Surrogate-model predictions

When the copper interstitial adjacent to phosphorus replacing germanium in hexagonal GeO2 is calculated with estimated HSE, the pair binding energy (isolated defects minus complex) for P_Ge^{+} + Cu_i^{-} ⇌ (P_Ge–Cu_i)^{0} is 1.62 eV.
We ran ML-HSE on indium replacing zirconium adjacent to boron replacing zirconium in HfZrO4 (space group Pc) (ordered alloy) and found that its pair binding energy (isolated defects minus complex) for B_Zr^{+} + In_Zr^{-} ⇌ (B_Zr–In_Zr)^{0} is 1.06 eV.